Compound  Method  Remark  Electron Schottky barrier [eV]
Pd3P2S8 (0001) covered by In (101)  ML-r²SCAN+rVV10 with HSE06 band edges  this method failed a lab check  0.34
Ag (111) coating on ZnAl2O4 (001) (spinel type)  ML-r²SCAN+rVV10 with HSE06 band edges  -  2.54